Estimated by a model fitted to DFT

La₂Zr₂O₇(110) deposited on Cu₂SiSe₃(010)
functional: surrogate r²SCAN+rVV10
work of separation: 0.86 J/m²

ThS₂(001) deposited on SnSe(010) [Cmcm]
functional: surrogate r²SCAN+rVV10
work of separation: 0.58 J/m²

TaNi₂(110) deposited on ScAs(100)
functional: surrogate r²SCAN+rVV10
work of separation: 2.7 J/m²

Ru(0001)/Sr₂TiO₄(001) (K2NiF4 type) interface
functional: surrogate r²SCAN+rVV10
remark: this method failed a lab check: a work of adhesion's change between two substrates
work of separation: 1.01 J/m²